Estimated by a model fitted to DFT

| compound | symmetry | system | method | result |
|---|---|---|---|---|
| wurtzite gallium nitride | - | defect pair of a beryllium-on-gallium substitution and a sodium-on-gallium substitution | ML-DFT-HSE06 | association energy for (Be_Ga-Na_Ga) (q = -1) formed from Be_Ga (q = -1) + Na_Ga (q = 0) (positive = bound) 0.69 eV |
| zinc-blende AlAs | F-43m | Cd on Al's site next to Zr on Al's site | surrogate DFT-HSE06 | association energy for EF = Ev + Eg/2 (positive = bound) 0.39 eV |